Properties predicted by machine learning for known or invented materials (not simulated directly)

amorphous Mo78Si12Al10 oxynitride with 25% N; ML-r2SCAN+rVV10 (remark: a learned potential made the glass); energy of formation ΔE_f -2.06 eV atom⁻¹
glassy Te-Se-Ag-Ga (20 at.% Se, 8 at.% Ag and 7 at.% Ga, balance Te); ML-r2SCAN+rVV10 (remark: a learned potential made the glass); energy of formation ΔE_f 0.00 eV atom⁻¹
glassy Se-Ge-As-Sb (31 at.% Ge, 13 at.% As and 11 at.% Sb, balance Se); ML-r2SCAN+rVV10 (remark: a learned potential made the glass); energy of formation ΔE_f -0.09 eV atom⁻¹
glassy Al-Si-Ta-O (cation ratio Al:Si:Ta = 53:29:18); ML-r2SCAN+rVV10 (remark: a learned potential made the glass); energy of formation ΔE_f -3.07 eV atom⁻¹
amorphous La38Mg38Zr24 oxide; ML-r2SCAN+rVV10 (remark: a learned potential made the glass); energy of formation ΔE_f -3.43 eV atom⁻¹
glassy Ti-B-Si (34 at.% B and 31 at.% Si, balance Ti, 2.325 g/cc); ML-r2SCAN+rVV10 (remark: a learned potential made the glass); energy of formation ΔE_f -0.27 eV atom⁻¹
glassy Mg-Si-Sr-O (cation ratio Mg:Si:Sr = 49:40:11); ML-r2SCAN+rVV10 (remark: a learned potential made the glass); energy of formation ΔE_f -3.05 eV atom⁻¹
glassy Ta-Zr-N (45 at.% Zr and 6 at.% N, balance Ta); ML-r²SCAN (remark: a learned potential made the glass); energy of formation ΔE_f -0.01 eV atom⁻¹
amorphous N44Fe26B30; ML-r²SCAN (remark: a learned potential made the glass); energy of formation ΔE_f -0.41 eV atom⁻¹
a-Fe-Pt (44 at.% Pt, balance Fe); ML-r²SCAN (remark: a learned potential made the glass); energy of formation ΔE_f -0.16 eV atom⁻¹
amorphous Si37C31N18W14 at 2.530 g/cm³; ML-r2SCAN+rVV10 (remark: a learned potential made the glass); energy of formation ΔE_f -0.06 eV atom⁻¹
glassy Al-Zr-Nb-O (cation ratio Al:Zr:Nb = 70:24:6); ML-r2SCAN+rVV10 (remark: a learned potential made the glass); energy of formation ΔE_f -3.30 eV atom⁻¹
amorphous Ta82Pb18 oxide; ML-r2SCAN+rVV10 (remark: a learned potential made the glass); energy of formation ΔE_f -2.84 eV atom⁻¹
glassy Ge-P-S (36 at.% P and 19 at.% S, balance Ge); ML-r2SCAN+rVV10 (remark: a learned potential made the glass); energy of formation ΔE_f 0.02 eV atom⁻¹
amorphous Mo51Sn24Al19Mg6 oxide; ML-r2SCAN+rVV10 (remark: a learned potential made the glass); energy of formation ΔE_f -2.33 eV atom⁻¹
glassy Hf30.8La5.5Al3.2O32.7N27.9; ML-r2SCAN+rVV10 (remark: a learned potential made the glass); energy of formation ΔE_f -2.75 eV atom⁻¹
glassy Si-Al-La-O (cation ratio Si:Al:La = 43:34:23); ML-r2SCAN+rVV10 (remark: a learned potential made the glass); energy of formation ΔE_f -3.26 eV atom⁻¹
glassy Se-Ge-Te-As (32 at.% Ge, 16 at.% Te and 12 at.% As, balance Se); ML-r2SCAN+rVV10 (remark: a learned potential made the glass); energy of formation ΔE_f -0.07 eV atom⁻¹
glassy C-H-Ni-N (26 at.% H, 20 at.% Ni and 14 at.% N, balance C, 2.766 g/cc); ML-r2SCAN+rVV10 (remark: a learned potential made the glass); energy of formation ΔE_f 0.23 eV atom⁻¹
glassy Si19.5Zr13.1B2.8O54.2N10.3; ML-r2SCAN+rVV10 (remark: a learned potential made the glass); energy of formation ΔE_f -2.82 eV atom⁻¹
amorphous Zr82W18 oxide; ML-r2SCAN+rVV10 (remark: a learned potential made the glass); energy of formation ΔE_f -3.33 eV atom⁻¹
glassy Si-La-O (cation ratio Si:La = 96:4); ML-r2SCAN+rVV10 (remark: a learned potential made the glass); energy of formation ΔE_f -3.01 eV atom⁻¹
amorphous Ga82Ta18 oxide; ML-r2SCAN+rVV10 (remark: a learned potential made the glass); energy of formation ΔE_f -2.23 eV atom⁻¹
glassy Te-Sb-S (30 at.% Sb and 27 at.% S, balance Te); ML-r2SCAN+rVV10 (remark: a learned potential made the glass); energy of formation ΔE_f -0.05 eV atom⁻¹
glassy Al-Zr-B-O (cation ratio Al:Zr:B = 39:33:28); ML-r2SCAN+rVV10 (remark: a learned potential made the glass); energy of formation ΔE_f -3.19 eV atom⁻¹
amorphous Ge42As19Se39; ML-r2SCAN+rVV10 (remark: a learned potential made the glass); energy of formation ΔE_f -0.06 eV atom⁻¹
glassy Te-Ge-Sn-Si (14 at.% Ge, 12 at.% Sn and 4 at.% Si, balance Te); ML-r2SCAN+rVV10 (remark: a learned potential made the glass); energy of formation ΔE_f 0.01 eV atom⁻¹
amorphous In54Sn34C12 oxide; ML-r2SCAN+rVV10 (remark: a learned potential made the glass); energy of formation ΔE_f -1.83 eV atom⁻¹
glassy Si23.5B11.5La6.2O29.4N29.4; ML-r2SCAN+rVV10 (remark: a learned potential made the glass); energy of formation ΔE_f -2.01 eV atom⁻¹
glassy La-Ta-Hf-O (cation ratio La:Ta:Hf = 48:34:18); ML-r2SCAN+rVV10 (remark: a learned potential made the glass); energy of formation ΔE_f -3.56 eV atom⁻¹
amorphous Mo67Si25Fe8 oxide; ML-r2SCAN+rVV10 (remark: a learned potential made the glass); energy of formation ΔE_f -2.40 eV atom⁻¹
glassy S-Se-Si (43 at.% Se and 5 at.% Si, balance S); ML-r2SCAN+rVV10 (remark: a learned potential made the glass); energy of formation ΔE_f 0.01 eV atom⁻¹